Estimates only: a machine-learned model predicted what each named method would give, and no value below is a calculation or measurement. Some random noise has been added.

For reference, the ML-r2SCAN interface segregation energy for one hydrogen atom in an interstitial position where Eu meets SiGe(001) (remark: an idealized interface) is -3.1 eV.
The ML-r2SCAN result for the interface segregation energy (lowest-energy interface site minus semiconductor bulk site) of the MoIr3/SiGe(001) heterointerface hosting the Al_i defect (remark: an idealized interface) is about -4.2 eV.
Note on a single sulfur interstitial at an interface site in the Lu5Si3 (relaxed from COD 7222809)/Si(001) stack (remark: an idealized interface): segregation energy per dopant atom with ML-r2SCAN is about -2.3 eV.
If ML-r2SCAN is used for substitutional magnesium at the junction of Sb (arsenic type) and Si(001) (remark: an idealized interface), the resulting energy of segregation (dopant at the optimal interface site minus dopant in the semiconductor) is -1.9 eV.
For the zirconium interstitial at the junction of a-CaO and Si(001) (remark: an idealized interface; a learned potential made the glass), the segregation energy at the ML-r2SCAN level of theory is -4.4 eV.
We consider the beryllium-on-Si substitution at the interface of SiGe(001) with an overlayer of V3Ge (remark: an idealized interface), for which the ML-r2SCAN segregation energy per dopant atom is -0.9 eV.
This section concerns interstitial zirconium at the boundary between Si(111) and a film of Ca (remark: an idealized interface), whose segregation energy (energy change on moving the dopant from inside the semiconductor to its most stable interface site) in ML-r2SCAN is -0.8 eV.
In the case of substitutional indium on the Ge site where Pd2Si meets Ge(111) (remark: an idealized interface), the bulk-to-interface transfer energy (dopant energy at the best interface site minus that in the semiconductor) from ML-r2SCAN is about -1.09 eV.
The ML-r2SCAN data give the best-site segregation energy (interface minus semiconductor interior) for selenium on a host lattice site in the interfacial region of TiSe/Si(001) (remark: an idealized interface) as -2.48 eV.
In ML-r2SCAN, the segregation energy (negative when the best interface site is more stable than a site inside the semiconductor) associated with GdSi2 on Si(001) with a single zirconium interstitial at the interface (remark: an idealized interface) is about -3.68 eV.
Density functional theory with ML-r2SCAN puts the interface segregation energy (referenced to the dopant inside the semiconductor, negative if the best interface site attracts it) for an interface between Bi and Si(111) containing a single nitrogen atom replacing Si (remark: an idealized interface) at -0.7 eV.
Result for the Sn_Si substitutional defect at an interface site in the PdGa (relaxed from COD 8103055)/Si(111) stack (remark: an idealized interface), ML-r2SCAN level, dopant segregation energy: -0.57 eV.
Within the ML-r2SCAN approximation, the segregation energy per atom (most stable interface position minus a position inside the semiconductor) for interstitial ruthenium in the interfacial region of EuSi2/Ge(110) (remark: an idealized interface) takes the value -3.82 eV.
Estimated solute segregation energy (energy with the dopant at its preferred interface site less that with it in the semiconductor) for a single selenium atom replacing Ge in the interfacial region of Pt2Ge/Ge(001) (remark: an idealized interface) (ML-r2SCAN): about -1.8 eV.
